Surrogate-model predictions

At the estimated r2SCAN+rVV10 level, Al (100) [Fm-3m] grown on K2PtS2 (011) [Immm] (remark: this method failed a lab check: work of separation) shows a work of separation of 0.4 J/m². At the estimated r2SCAN+rVV10 level, YSi (111) [Cmcm] grown on Fe (100) [Im-3m] shows a work of separation of 3.7 J/m². At the estimated r2SCAN+rVV10 level, P2O5 (100) [Pnma] grown on Ba2ZnAs2 (010) [Ibam] shows a work of separation of 0.4 J/m². According to estimated r2SCAN+rVV10, Fm-3m Al(111) on Pm-3m HoRh(111) has a work of separation of 3.6 J/m². At the estimated r2SCAN+rVV10 level, P6/mmm TiB2(10-11) on I41/amd Sn(100) shows a work of separation of 1.8 J/m². At the estimated r2SCAN+rVV10 level, TmIn3 (110) [Pm-3m] grown on HfMo2 (111) [Fd-3m] shows a work of separation of 3.5 J/m². At the estimated r2SCAN+rVV10 level, YSe (100) [Fm-3m] grown on ZrB2 (0001) [P6/mmm] shows a work of separation of 3.2 J/m². According to estimated r2SCAN+rVV10, HfC (100) [Fm-3m] grown on NiTe2 (0001) [P-3m1] has a work of separation of 1 J/m². According to estimated r2SCAN+rVV10, P-6m2 MoP(10-11) on P63/mmc Hf(0001) has a work of separation of 4.7 J/m². At the estimated r2SCAN+rVV10 level, Re (0001) bonded to VSi2 (0001) (C40 type) (remark: this method has passed no lab check, and failed one on pairs that react) shows a work of separation of 4.9 J/m². According to estimated r2SCAN+rVV10, Th2N2Te (103) [I4/mmm] grown on PbSe (110) [Fm-3m] has a work of separation of 0.7 J/m². According to estimated r2SCAN+rVV10, HoTl (110) [Pm-3m] grown on Al2O3 (01-12) [R-3c] (remark: this method failed a lab check: work of separation) has a work of separation of 1.5 J/m². At the estimated r2SCAN+rVV10 level, SrAg5 (0001) [P6/mmm] grown on HoAs (100) [Fm-3m] shows a work of separation of 1.4 J/m². According to estimated r2SCAN+rVV10, NaF (100) [Fm-3m] grown on CaNb2O6 (010) [Pbcn] has a work of separation of 0.5 J/m². According to estimated r2SCAN+rVV10, LaVO4 (010) [P21/c] grown on CdSiAs2 (110) [I-42d] has a work of separation of 0.9 J/m². At the estimated r2SCAN+rVV10 level, I4mm BaSrTi2O6(100) [perovskite (110)] on P-4m2 AlGaAs2(112) [zincblende (110)] shows a work of separation of 1.2 J/m².